Neural-network predictions for materials that may not exist (not first-principles results):

When MnCoRu14 [P4/mmm] is calculated with ML-r2SCAN meta-GGA, the ε′(633 nm) is -20.8. We ran ML-r2SCAN+rVV10 on BBi5 [Cmmm] and found that its ε′(633 nm) is -13.7. When NdZnPt [P-62m] is calculated with ML-r2SCAN meta-GGA, the ε′(633 nm) is -3.8. We ran ML-r2SCAN meta-GGA on Sc3Pt5 [Cmcm] and found that its ε′(633 nm) is -0.2.